Q: What does ML-r2SCAN give for Nb₆Si₇AsSe (P4/mmm, tetragonal)?
A: The plasma energy in r2SCAN is 3.37 eV.

Task: estimate the ML-r²SCAN+rVV10 result for ML PtS₂ in contact with AuIn₂(111).
Answer: unrelaxed work of separation 0.61 J/m²

Task: estimate the ML-r²SCAN+rVV10 with HSE06 band edges result for AlInAs₂(112) [P4̄m2] [zincblende (110)] on HfS₂(0001) [P3̄m1].
Answer: valence offset (film less substrate) 1.32 eV

Q: What does ML-r²SCAN+rVV10 give for amorphous Sb35As10Se55 (remark: a learned potential made the glass)?
A: The density is 5.14 g/cm³.

Q: What does ML-HSE06 give for NbAu₂CsSe₄ (Ama2, orthorhombic)?
A: The estimated band gap is 2.18 eV.

Q: What does ML-r2SCAN give for SiO₂ with a Ti₃Ru metal gate (remark: a learned potential made the glass; this method failed a lab check)?
A: The effective work function is 3.75 eV.

Task: estimate the ML-r²SCAN, quasi-harmonic to first order result for AlLaO₃ (Pnma, orthorhombic).
Answer: mean linear thermal expansion at 300 K by r2SCAN 7.9 10⁻⁶/K

Task: estimate the ML model of the study of a defect (r²SCAN, against HSE06's band edges) result for Ni on Cu's site in DyCuOSe (P4/nmm) (remark: further charges may be stable).
Answer: defect's formation energy in mid-gap, under the growth that favours it 0.75 eV

Q: What does ML-r²SCAN+rVV10 give for the interchange of one Mg atom and one Se atom in MgSe (Fm3̄m, cubic) (charge: 0)?
A: The energy to exchange two nearby atoms is 8.66 eV.

Task: estimate the ML-r2SCAN result for LiZrRhGe (F-43m) (temperature: 300).
Answer: mean lattice thermal conductivity with one isotope of each element at 300 K by the Boltzmann equation in r2SCAN 10.7 W/(m K)

Task: estimate the ML-r2SCAN result for ZrO₂ with a MoSn metal gate, with 4.5 O/nm² at the interface (remark: a learned potential made the glass).
Answer: unrelaxed work of separation 2.05 J/m²

Task: estimate the ML-r²SCAN+rVV10 with HSE06 band edges result for ZrN(100) [Fm3̄m] deposited on NaI(110) [Fm3̄m] (remark: this method failed a lab check).
Answer: electron barrier 0.56 eV

Task: estimate the ML-r2SCAN result for Ag₆LaCa₂ (P6/mmm, hexagonal).
Answer: estimated band gap 0.00 eV

Q: What does ML-r2SCAN give for Zn₃Sb₂As₄ (P2₁/c, monoclinic)?
A: The estimated band gap is 0.56 eV.

Task: estimate the ML-r²SCAN+rVV10 result for (Al₀.₇₈Ga₀.₂₂)₂O₃ glass (remark: a learned potential made the glass).
Answer: formation energy -2.94 eV/atom

Task: estimate the ML-r²SCAN+U result for orthorhombic Mn₂GdO₅.
Answer: mean electron effective mass 5.5 electron masses

Q: What does ML-r²SCAN on a learned potential's paths give for gallium vacancy hopping in Ga₆Mg₃As₈ (P3m1, trigonal) (ion charge: 3, path: the easiest)?
A: The migration barrier is 1.36 eV.

Q: What does ML-r²SCAN+U give for W₄AmKO₁₂ (I4mm, tetragonal)?
A: The estimated band gap is 0.00 eV.

Task: estimate the ML-r²SCAN+rVV10 result for the Si-ended Ti₃SiC₂(0001)/Ni(001) interface (remark: this method failed a lab check).
Answer: work of separation 4.77 J/m²

Q: What does ML-r²SCAN+rVV10 with HSE06 band edges give for ML HfSe₂ in contact with Hf(0001) (remark: this method failed a lab check)?
A: The electron barrier is 0.22 eV.

Task: estimate the ML-HSE06 on a learned potential's paths result for indium vacancy hopping in WIn₆O₁₂ (R3̄, rhombohedral) (ion charge: 3, path: the easiest).
Answer: migration barrier 1.91 eV

Task: estimate the ML-r2SCAN result for HfGd₂O₅ (Pnma, orthorhombic).
Answer: mean electron effective mass 0.92 electron masses

Q: What does ML-r2SCAN give for Sn₂ScCa₆ (I4̄2m, tetragonal)?
A: The shear modulus is 20.0 GPa.

Q: What does ML-r²SCAN+rVV10 give for the NaTe₂Zr₃ (150) surface (Immm, orthorhombic)?
A: The work function is 3.30 eV.